ML-r2SCAN+U gives Mg₈Fe₁₁O₂₀ [#186] an average electron effective mass of 7.7 m₀. ML-r2SCAN, quasi-harmonic to first order gives TaNi₆Ga [#123] a mean linear thermal expansion coefficient at 300 K from r2SCAN of 10.0 ×10⁻⁶ K⁻¹. ML-DFT-r2SCAN gives Al₂GeSe₅ [#5] a shear modulus of 17.7 GPa. ML-DFT-r2SCAN predicts that K₂AgNbS₄ [#160] has a ΔEf of -1.12 eV per atom. ML-DFT-r2SCAN gives Ba₂Sn₃GaAl₄ [#115] a ΔEf of -0.35 eV per atom. ML-DFT-r2SCAN gives Rb₂CrWO₇ [#2] a static εr of 6.8. an ML model of a dielectric-dependent hybrid + SOC gives a β-AlInₓGa₁₋ₓO₃ (x = 0.5)/β-(AlₓGa₁₋ₓ)₂O₃ (x = 0.75) heterostructure, (001) orientation, at the in-plane lattice constant of β-Ga₂O₃ (remark: this method failed a lab check) a conduction band offset ΔEc (positive if lower in the first layer) of 1.12 eV. ML-DFT-r2SCAN predicts that the TiB(010) surface [#63] has a work function Φ of 3.37 eV. ML-r2SCAN with hybrid band edges predicts that an amorphous Al₀.₅Si₀.₅N₁.₁₇ gate dielectric on SiGe₃ (remark: a learned potential made the glass; this method failed a lab check) has a conduction band offset (CBO, barrier for electrons) of 1.83 eV. ML-DD-RSH-CAM with spin-orbit coupling predicts that PbC₄O₄ [#140] has a predicted band gap of 3.98 eV. ML-DFT-r2SCAN gives Fe₇₃P₂₇ glass (remark: a learned potential made the glass) a formation energy per atom of -0.17 eV per atom. ML-DFT-r2SCAN predicts that the Ti₃Ir₃Zn₂(0001) surface [#160] has a specific surface energy of 1.73 J/m2. ML-DFT-r2SCAN predicts that Pd5B2 on In2AsP(001) has an interfacial energy γ of 0.46 J/m2. ML-r2SCAN+rVV10 gives amorphous Ti₀.₅₂Y₀.₄₈O₁.₇₆ (remark: a learned potential made the glass) a density of 4.63 g cm⁻³. ML-DFT-r2SCAN gives La₃TaO₇ [#2] a static εr of 33.3. ML-HSE06 + SOC predicts that a Ge/Si₀.₇₁₈₇₅Ge₀.₁₅₆₂₅Sn₀.₁₂₅ heterostructure, (001) orientation, at the in-plane lattice constant of Si₀.₇₅Ge₀.₂₅ (remark: this method failed a lab check) has a conduction band offset ΔEc (positive if lower in the first layer) of -0.36 eV. ML-DFT-r2SCAN predicts that amorphous Si₀.₆₂Al₀.₂₆La₀.₁₂O₁.₈₁ (remark: a learned potential made the glass) has a predicted band gap Eg including band-tail states of 4.34 eV. ML-DFT-r2SCAN predicts that the MgGa₂PtRh₃(100) surface [#11] has a work function Φ of 4.43 eV. ML-r2SCAN+rVV10 gives I-43m Ca4Al6O13(100) on Fm-3m BaF2(110) (remark: this method failed a lab check) an ideal work of separation of 1.01 J/m2. ML-DFT-HSE06 predicts that a fluorine-for-sulfur substitution (FS) in Zn₄P₆N₁₂S [#217] (remark: further charges may be stable) has an E(1+/0) - E_VBM of 3.67 eV. ML-r2SCAN+rVV10 gives Imma BaAg2(011) on Fd-3m MgSc2S4(100) (remark: this method failed a lab check) an ideal work of separation of 1.23 J/m2. ML-DFT-r2SCAN predicts that the Mg₂ZnF₆(221) surface [#58] (from the bulk band edges) has a valence band maximum below the vacuum level of 9.27 eV. ML-r2SCAN+rVV10 predicts that tetragonal Pb₂ZrTiO₆(100) [perovskite (110)] on top of cubic Ge(100) (remark: this method failed a lab check) has an ideal work of separation of 1.33 J/m2. ML-r2SCAN+rVV10 predicts that rhombohedral PdCoO₂(0001) on top of cubic SiGe(110), coincidence cell 2 (remark: this method failed a lab check) has an ideal work of separation of 4.47 J/m2.